Estimated by a model fitted to DFT

Within ML-estimated HSE06, Se on the O sublattice immediately neighbouring Mg at a site normally held by Hf in HfO2 in Pca21 is found to have a binding energy when E_F lies at mid-gap of 0.57 eV.